Rough figures, taken from calculations and perturbed at random

| Formula | Space group | Case | Method | Energy gain upon As_Si(+1) + Hf_Si(0) → As_Si–Hf_Si(+1) [eV] |
|---|---|---|---|---|
| α-quartz SiO2 | P3221 | As_Si-Hf_Si pair | approximate HSE06 | 0.05 |